Q: What does ML-r2SCANh give for As4K4Mg6P2Zn (space group Ibam)?
A: The static εr is 12.

Q: What does ML-r2SCAN+U give for Al8Ca3CoO16 (space group P-4m2) (remark: without LO-TO splitting)?
A: The maximum zone-center phonon frequency (no LO-TO splitting) is 827 cm^-1.

Task: estimate the ML model of a dielectric-dependent hybrid + SOC result for Ca0.5Pb0.5TiO3/Ba0.5Sr0.5Hf0.5Ge0.5O3 on KNb0.5Sb0.5O3(001) (remark: this method failed a lab check).
Answer: valence band step from the second layer to the first layer 1.6 eV

Q: What does ML-r2SCAN, quasi-harmonic to first order give for Ge4NiPt3Te4 (space group R3)?
A: The average linear CTE at 300 K (r2SCAN) is 9 ×10⁻⁶ K⁻¹.

Q: What does ML-GW (G₀W₀@HSE06) give for Ni2HgCdTeSe3 (space group Cm)?
A: The predicted bandgap energy is 0.7 eV.

Task: estimate the ML-r2SCAN meta-GGA result for CF2La4N (space group P2/m).
Answer: incompressibility 91 GPa

Q: What does ML-r2SCAN meta-GGA give for Al2As4BeSi (space group I-4)?
A: The E_form is -0.4 eV atom⁻¹.

Task: estimate the ML-r2SCAN+rVV10 with HSE06 band edges result for a Mo3B2(110) contact on Li2Se(110) (remark: this method failed a lab check).
Answer: n-type Schottky barrier height 1.0 eV

Q: What does ML-r2SCAN+rVV10 give for BrTeY (space group P3m1)?
A: The electron effective mass is 0.8 mₑ.

Task: estimate the ML-r2SCAN+rVV10 result for zinc gallium selenide (ZnGa2Se4) (space group P4/nmm).
Answer: incompressibility 44 GPa

Task: estimate the ML-r2SCAN+rVV10 with HSE06 band edges result for monolayer GaTe on Ni(100) (remark: this method failed a lab check).
Answer: n-type Schottky barrier height 0.8 eV

Q: What does ML-r2SCAN+rVV10 with HSE06 band edges give for a CuAu(101)/rock salt-structured BaO(001) stack?
A: The n-type Schottky barrier height is 2.0 eV.